Note: every value here is a machine-learned estimate of the named method's result; none was calculated or measured. Some random noise has been added.

Turning to F on Ge's site next to interstitial Hf in diamond-cubic Ge (Fd-3m), the ML-estimated HSE06 hybrid DFT pairing energy (neutral defects, positive = bound) amounts to 2.2 eV.
The ML-estimated HSE06 hybrid DFT prediction for the pairing energy for neutral pair from neutral constituents (> 0 is attractive) of Pt in an interstitial position adjacent to a substitutional Hf impurity at the Si site (Pt_i–Hf_Si) in zinc-blende Si0.5Ge0.5 (No. 216, alloy in an ordered configuration) is 1.66 eV.
With exchange and correlation described by ML-estimated HSE06 hybrid DFT, the interstitial detachment energy (cost of moving the added interstitial far from the cluster, all species neutral) for the defect in diamond-cubic Ge (Fd-3m, no. 227) made by adding a single Ag interstitial to a monovacancy with one Zn substituted in its first shell is 3.3 eV.
According to ML-estimated HSE06 hybrid DFT, the interstitial binding energy (relative to the existing neutral cluster and a distant neutral interstitial, positive if bound) for the Ni interstitial held at a vacant site bordered by two As in substitutional positions in α-germanium equals 2.7 eV.
Property: trap binding energy (last interstitial only, all species neutral, positive if trapped); system: one Pd atom in an interstitial position held at a monovacancy with two Te substituted in its first shell in diamond cubic Si; ML-estimated HSE06 hybrid DFT value: about 2.30 eV.
Turning to a substitutional Fe impurity paired with an Ag interstitial (Fe<sub>Ge</sub>–Ag<sub>i</sub>) in diamond-cubic germanium, the ML-estimated HSE06 hybrid DFT binding energy of the complex for neutral defects (> 0 is attractive) amounts to 1.73 eV.
The ML-estimated HSE06 hybrid DFT complex binding energy for neutral defects (isolated defects minus complex) for the F-N pair (F$_\text{i}$–N$_\text{i}$) in diamond-cubic Ge (Fd$\bar{3}$m, #227) is 2.1 eV.
Based on ML-estimated HSE06 hybrid DFT, the complex binding energy (positive = bound) for neutral defects for substitutional S neighboring substitutional Sc in diamond cubic Si is estimated at 2.50 eV.
Property: association energy (neutral defects, positive means attraction); system: a vacancy of Si next to Hf on Si's site in diamond cubic Si (Fd-3m); ML-estimated HSE06 hybrid DFT value: 2.9 eV.
What does ML-estimated HSE06 hybrid DFT give for the E_b (neutral pair from neutral constituents, positive if bound) of Ag on Ge's site next to Bi on Ge's site in zinc-blende SiGe (F-43m, an ordered alloy)? 0.73 eV.
Evaluating the total complex binding energy (summed formation energies of the neutral constituents minus that of the neutral cluster) for a vacant site bordered by two As and one Be in substitutional positions in germanium with ML-estimated HSE06 hybrid DFT gives 3.54 eV.
In the case of an interstitial C atom bound to the Si4V cluster in Ge (remark: all defects neutral), the stepwise interstitial binding energy from ML-estimated HSE06 hybrid DFT is 5.6 eV.
Using ML-estimated HSE06 hybrid DFT, we find that the binding energy Eb for neutral pair from neutral constituents (> 0 is attractive) for Sn on Si's site next to interstitial Ru in diamond cubic Si (Fd-3m) is 0.37 eV.
For the association energy for neutral pair from neutral constituents (positive = bound) for a defect pair of a W atom occupying a Ge lattice site and a W atom occupying a Ge lattice site in zinc-blende SiGe (an ordered alloy), the ML-estimated HSE06 hybrid DFT value is 0.93 eV.
According to ML-estimated HSE06 hybrid DFT, the binding energy (positive if they attract) (between neutral defects) for a H substitutional adjacent to a Te substitutional (H_Si–Te_Si) in diamond cubic silicon (Fd-3m) equals about 3.0 eV.
